compound	theory	remark	reversible work per unit area to separate the interface into two free surfaces [J m⁻²]
B-terminated ScB2 (0001)–Ag (001) interface	ML-r²SCAN+rVV10	this method failed a lab check	2.89
CuZn(110) on Hf-ended SrHfO3(010) (orthorhombic perovskite structure)	ML-r²SCAN+rVV10	this method failed a lab check	1.03
Ni(001) on Li2O(111) (antifluorite structure)	ML-r²SCAN+rVV10	this method failed a lab check	0.92
Cd(0001) on KBr(110) (rock salt structure)	ML-r²SCAN+rVV10	this method failed a lab check	0.31
Ru(0001) on Ca-ended CaSnO3(010) (orthorhombic perovskite structure)	ML-r²SCAN+rVV10	this method failed a lab check	1.16
BaO-terminated BaZrO3 (001)–W (110) interface	ML-r²SCAN+rVV10	this method failed a lab check	1.01
Na2O (111)–Ba (110) interface	ML-r²SCAN+rVV10	this method failed a lab check	0.41
HfGeO4 (001)–CoAl (110) interface	ML-r²SCAN+rVV10	this method failed a lab check	1.38
β-gallia-type Ga2O3 (100)–Ca (001) interface	ML-r²SCAN+rVV10	this method failed a lab check	1.57
Ti-terminated PbTiO3 (100)–Ru (0001) interface	ML-r²SCAN+rVV10	this method failed a lab check	1.96
ZnF2 (100)–Na (110) interface	ML-r²SCAN+rVV10	this method failed a lab check	1.03
BaF2 (110)–Os (0001) interface	ML-r²SCAN+rVV10	this method failed a lab check	0.46
Ti5Si3 (10−10)–RuAl (110) interface	ML-r²SCAN+rVV10	this method failed a lab check	4.34
Pd(111) on TiSi(001) (FeB structure)	ML-r²SCAN+rVV10	this method failed a lab check	4.33
Pd(001) on Ta-ended TaN(10−11) (tungsten carbide structure)	ML-r²SCAN+rVV10	this method failed a lab check	5.10
B-terminated ZrB2 (0001)–Ir (001) interface	ML-r²SCAN+rVV10	this method failed a lab check	5.81
CoSi2 (110)–TiAl (101) interface	ML-r²SCAN+rVV10	this method failed a lab check	3.78
K(110) on Mo-ended MoC(0001) (tungsten carbide structure)	ML-r²SCAN+rVV10	this method failed a lab check	1.02
PdCoO2 (01−12)–In (101) interface	ML-r²SCAN+rVV10	this method failed a lab check	1.65
TiO2-terminated BaTiO3 (001)–Ce (001) interface	ML-r²SCAN+rVV10	this method failed a lab check	2.84
CoAl(110) on Zr-ended CaZrO3(010) (orthorhombic perovskite structure)	ML-r²SCAN+rVV10	this method failed a lab check	1.46
CaO (001)–Re (0001) interface	ML-r²SCAN+rVV10	this method failed a lab check	1.00
Al3Sc(111) on C-ended Ti3AlC(001) (antiperovskite structure)	ML-r²SCAN+rVV10	this method failed a lab check	2.67
LiGaO2 (100)–Re (0001) interface	ML-r²SCAN+rVV10	this method failed a lab check	2.18
Zr-terminated SrZrO3 (010)–Tl (0001) interface	ML-r²SCAN+rVV10	this method failed a lab check	0.61
Ag(001) on InTaO4(−111) (wolframite structure)	ML-r²SCAN+rVV10	this method failed a lab check	0.89
Tl(0001) on Al-ended Ti2AlN(0001) (211 MAX structure)	ML-r²SCAN+rVV10	this method failed a lab check	1.26
rock salt-type TaN (110)–Nb (110) interface	ML-r²SCAN+rVV10	this method failed a lab check	4.41
TiN(001) on Y2SiO5(−111) (X2 oxyorthosilicate structure)	ML-r²SCAN+rVV10	this method failed a lab check	1.16
rutile-type GeO2 (110)–RuAl (110) interface	ML-r²SCAN+rVV10	this method failed a lab check	1.60
Mo-terminated MoC (0001)–Ta (110) interface	ML-r²SCAN+rVV10	this method failed a lab check	5.33
α-cristobalite-type SiO2 (101)–V (110) interface	ML-r²SCAN+rVV10	this method failed a lab check	0.47